Predictions of a model fitted to DFT for possibly hypothetical materials (not calculations):

HfSiO4/largely disordered Ca3Tl interface; ML-r²SCAN (remark: a learned potential made the glass); unrelaxed work of separation: 3.0 J m-2
LiAgIn2Se4 (P2/m), neutral Se vacancy defect (Vac_Se), Se-rich; ML-r2SCAN+rVV10; energy of formation: 1.7 eV
HfO2/ZrSi interface; ML-r²SCAN (remark: a learned potential made the glass; this method failed a lab check); effective workfunction Φ_eff: 3.6 eV
ScRh on BeTe(001); ML-r2SCAN with HSE06 band edges (remark: this method failed a lab check); electron Schottky barrier: 1.7 eV
La3CSb (I-4); ML-HSE06+D3; predicted band gap Eg: 0.0 eV
indium (I4/mmm), Ti at infinite dilution; ML-r²SCAN; heat of solution with respect to the pure elemental solute: 0.3 eV
Sc3PaC2 (P63/mmc), Pa_Sc + Sc_Pa antisite pair, charge: 0; ML-r²SCAN; site-exchange energy for two neighboring atoms: 0.4 eV
a-Si0.52Al0.48O1.44N0.21; an ML model of a learned potential; density: 2.6 g/cm^3
S7H5N3O6 (C2/c); ML-r2SCAN+rVV10; mh: 8 mₑ
film of TaC(100) on ScSb(100); ML-r2SCAN+rVV10 (remark: this method failed a lab check); separation work: 1.2 J m-2
a-SiO2-MgO-Bi2O3 (molar ratio 77:16:7); ML-r2SCAN+rVV10 (remark: a learned potential made the glass); E_form: -2.8 eV/atom
Au(001) on Pd2Si(11−21) (Fe2P structure); ML-r2SCAN+rVV10 (remark: this method failed a lab check); ideal work of separation (W_sep): 2.6 J m-2